Estimated by a model fitted to DFT

1. Ag(100) [Fm-3m]/Li2Se(110) [Fm-3m] junction: ML-estimated r²SCAN+rVV10 (remark: this method failed a lab check: work of separation) work of separation 0.78 J/m²
2. TiIr3(100) [Pm-3m]/NiGe(001) [Pnma] junction: ML-estimated r²SCAN+rVV10 work of separation 4.02 J/m²
3. Mo2N(001) [I4_1/amd]/Na2PtO2(001) [Immm] junction: ML-estimated r²SCAN+rVV10 (remark: this method failed a lab check: work of separation) work of separation 1.23 J/m²
4. NiSb(10-10) [P6_3/mmc]/Lu2WO6(001) [P2/c] junction: ML-estimated r²SCAN+rVV10 (remark: this method failed a lab check: work of separation) work of separation 0.94 J/m²